Crystal  Theory  n-type Schottky barrier [eV]
Ni(111)/ilmenite-structured ZnTiO3(10−14) interface  ML-r2SCAN+rVV10 with HSE06 band edges  1.51
Cd(0001)/fluorite-structured CdF2(110) interface  ML-r2SCAN+rVV10 with HSE06 band edges  0.47
RuAl(110)/rock salt-structured BaO(110) interface  ML-r2SCAN+rVV10 with HSE06 band edges  0.51
Zr(0001)/lithium metasilicate-structured Li2SiO3(100) interface  ML-r2SCAN+rVV10 with HSE06 band edges  1.90
Ag(001)/orthorhombic perovskite-structured CaTiO3(100) interface  ML-r2SCAN+rVV10 with HSE06 band edges  0.23
Mg(0001) on C(001) (diamond structure)  ML-r2SCAN+rVV10 with HSE06 band edges  4.31
Bi(0001)/pseudobrookite-structured Ta3N5(011) interface  ML-r2SCAN+rVV10 with HSE06 band edges  0.05
Ta(110)/fluorite-structured BaF2(111) interface  ML-r2SCAN+rVV10 with HSE06 band edges  2.36
Fe(110)/orthorhombic perovskite-structured LaScO3(010) interface  ML-r2SCAN+rVV10 with HSE06 band edges  2.62
Y(0001)/rock salt-structured KBr(110) interface  ML-r2SCAN+rVV10 with HSE06 band edges  0.86
TiAl(101)/HfO2(101) (tetragonal zirconia type) interface  ML-r2SCAN+rVV10 with HSE06 band edges  1.84
Cu3Au(111) on TiO2-ended SrTiO3(001) (cubic perovskite structure)  ML-r2SCAN+rVV10 with HSE06 band edges  0.32
CoAl(110)/pseudobrookite-structured Ta3N5(110) interface  ML-r2SCAN+rVV10 with HSE06 band edges  0.39
Rh(111) on WO3(−101) (monoclinic tungsten trioxide structure)  ML-r2SCAN+rVV10 with HSE06 band edges  0.06
Cu(111)/orthorhombic perovskite-structured CaZrO3(001) interface  ML-r2SCAN+rVV10 with HSE06 band edges  1.91
Ir(001)/valentinite-structured Sb2O3(100) interface  ML-r2SCAN+rVV10 with HSE06 band edges  1.70
CoAl(110)/ilmenite-structured MgTiO3(0001) interface  ML-r2SCAN+rVV10 with HSE06 band edges  1.86
Ta(110) on PbF2(111) (fluorite structure)  ML-r2SCAN+rVV10 with HSE06 band edges  2.26
Au(001)/rhombohedral trifluoride-structured AlF3(11−20) interface  ML-r2SCAN+rVV10 with HSE06 band edges  1.99
Fe(110)/orthorhombic perovskite-structured NaTaO3(120) interface  ML-r2SCAN+rVV10 with HSE06 band edges  0.13
Bi(0001)/β-YF3-structured YF3(001) interface  ML-r2SCAN+rVV10 with HSE06 band edges  4.44
Mo(110)/sinoite-structured Si2N2O(110) interface  ML-r2SCAN+rVV10 with HSE06 band edges  3.81
Pd(111) on B2O3(01−11) (trigonal boria structure)  ML-r2SCAN+rVV10 with HSE06 band edges  3.77
W(110)/Ga2O3(11−20) (corundum type) interface  ML-r2SCAN+rVV10 with HSE06 band edges  0.45